Output of a DFT surrogate for materials that may not exist (not first-principles results):

Calculations on amorphous Sn39In23Ga23Zn15 oxide with ML-r2SCAN+rVV10 (remark: a learned potential made the glass) yield an energy of formation ΔE_f of -1.8 eV atom⁻¹. With ML-r2SCAN+rVV10, we obtain for melt-quenched amorphous In0.78Pb0.05As0.17 (remark: a learned potential made the glass) an energy of formation ΔE_f of 0.0 eV atom⁻¹. With ML-r2SCAN+rVV10, we obtain for glassy As0.59Se0.41 (remark: a learned potential made the glass) an energy of formation ΔE_f of 0.0 eV atom⁻¹. Calculations on amorphous Si40Al28Ti21B11 oxide with ML-r2SCAN+rVV10 (remark: a learned potential made the glass) yield an energy of formation ΔE_f of -3.0 eV atom⁻¹. With ML-r2SCAN+rVV10, we obtain for glassy Hf0.45Zr0.21Si0.19Lu0.15O1.925 (remark: a learned potential made the glass) an energy of formation ΔE_f of -3.6 eV atom⁻¹. With ML-r2SCAN+rVV10, we obtain for glassy In0.56Al0.34Si0.1O1.55 (remark: a learned potential made the glass) an energy of formation ΔE_f of -2.4 eV atom⁻¹. Calculations on amorphous Al39Hf36La25 oxynitride with 9% N with ML-r2SCAN+rVV10 (remark: a learned potential made the glass) yield an energy of formation ΔE_f of -3.4 eV atom⁻¹. With ML-r2SCAN+rVV10, we obtain for glassy Ge0.53Te0.22Se0.25 (remark: a learned potential made the glass) an energy of formation ΔE_f of 0.0 eV atom⁻¹. Calculations on amorphous W53Mo40Sr7 oxide with ML-r2SCAN+rVV10 (remark: a learned potential made the glass) yield an energy of formation ΔE_f of -2.3 eV atom⁻¹. Calculations on amorphous Zn74Lu17Zr9 oxide with ML-r2SCAN+rVV10 (remark: a learned potential made the glass) yield an energy of formation ΔE_f of -2.2 eV atom⁻¹. Calculations on glassy Zr0.79Si0.12Hf0.09O2 with ML-r2SCAN+rVV10 (remark: a learned potential made the glass) yield an energy of formation ΔE_f of -3.6 eV atom⁻¹. With ML-r2SCAN+rVV10, we obtain for amorphous Si70Al25Hf5 oxide (remark: a learned potential made the glass) an energy of formation ΔE_f of -3.0 eV atom⁻¹. With ML-r2SCAN+rVV10, we obtain for amorphous Si47B43O10 at 2.314 g/cm³ (remark: a learned potential made the glass) an energy of formation ΔE_f of -0.1 eV atom⁻¹. With ML-r2SCAN+rVV10, we obtain for glassy Sn0.04Sb0.24Se0.07S0.65 (remark: a learned potential made the glass) an energy of formation ΔE_f of -0.1 eV atom⁻¹. Calculations on glassy AlScOxNy (Al:Sc = 67:33, O:N = 47:53) with ML-r2SCAN+rVV10 (remark: a learned potential made the glass) yield an energy of formation ΔE_f of -2.3 eV atom⁻¹. With ML-r2SCAN+rVV10, we obtain for glassy In0.38Zn0.32Al0.18W0.12O1.52 (remark: a learned potential made the glass) an energy of formation ΔE_f of -2.1 eV atom⁻¹. With ML-r2SCAN+rVV10, we obtain for glassy SiCaOxNy (Si:Ca = 81:19, O:N = 70:30) (remark: a learned potential made the glass) an energy of formation ΔE_f of -2.4 eV atom⁻¹. Calculations on amorphous Al63Zn37 oxide with ML-r2SCAN+rVV10 (remark: a learned potential made the glass) yield an energy of formation ΔE_f of -2.7 eV atom⁻¹. Calculations on glassy Zr0.12Si0.5B0.13H0.25 (2.254 g/cm3) with ML-r2SCAN+rVV10 (remark: a learned potential made the glass) yield an energy of formation ΔE_f of 0.0 eV atom⁻¹. With ML-r2SCAN+rVV10, we obtain for glassy ZnMgLaOxNy (Zn:Mg:La = 48:28:24, O:N = 93:7) (remark: a learned potential made the glass) an energy of formation ΔE_f of -2.4 eV atom⁻¹. With ML-r2SCAN+rVV10, we obtain for glassy Ti0.78Pb0.22O1.78 (remark: a learned potential made the glass) an energy of formation ΔE_f of -3.0 eV atom⁻¹. With ML-r2SCAN, we obtain for melt-quenched amorphous Fe0.57Co0.24W0.09B0.1 (remark: a learned potential made the glass) an energy of formation ΔE_f of 0.1 eV atom⁻¹. Calculations on amorphous In47Sn43W10 oxide with ML-r2SCAN+rVV10 (remark: a learned potential made the glass) yield an energy of formation ΔE_f of -1.8 eV atom⁻¹. Calculations on melt-quenched amorphous Zr0.78Ti0.14Si0.08 with ML-r2SCAN (remark: a learned potential made the glass) yield an energy of formation ΔE_f of 0.0 eV atom⁻¹.